Estimated by a model fitted to DFT

Compound & Symmetry & Case & Method & Remark & Result \\
\hline
MgO & Fm-3m & Li-on-Mg substitution in the first coordination shell of substitutional Ge on the Mg site & estimated HSE06 & - & stabilization energy of the pair in Ge_Mg(0) + Li_Mg(-1) → Ge_Mg–Li_Mg(-1) 0.19 eV \\
Si & - & complex of a vanadium interstitial and substitutional Ag & ML-estimated HSE06 & shallow levels aren't counted & (0/−) acceptor level below the conduction band 0.22 eV \\
ZrO2 & P42/nmc & As migration by the interstitial mechanism, tetragonal, charge -1 & ML-predicted HSE06 & - & activation energy for migration 1 eV \\
GeO2 & P42/mnm & interstitial Ar atoms with charge +2, rutile & ML-estimated r2SCAN & - & migration barrier 0.87 eV \\
zircon-type ZrSiO4 & - & K substituting for Si next to Sc in place of one Si atom & surrogate HSE06 & shallow levels aren't counted & depth of the -2/-3 level below the CBM 3.49 eV \\
alpha-CaF2 & - & Nb substituting for Ca immediately neighbouring one P atom in place of a host F atom & ML-estimated HSE06 & shallow levels aren't counted & E(+7/+5) − E_VBM 2.26 eV \\
diamond-cubic Ge & Fd-3m & Be occupying one Ge site in the first coordination shell of substitutional Cl on the Ge site & surrogate HSE06 & - & binding energy (attraction positive) for Be_Ge(-2) + Cl_Ge(+1) → Be_Ge–Cl_Ge(-1) 1.27 eV \\
tetragonal SrTiO3 & - & complex of the Ni_Sr substitutional defect and Ta occupying one Sr site at nearest-neighbour separation & estimated HSE06 & - & reaction energy gain for Ni_Sr(+1) + Ta_Sr(+3) → Ni_Sr–Ta_Sr(+4) 0.05 eV \\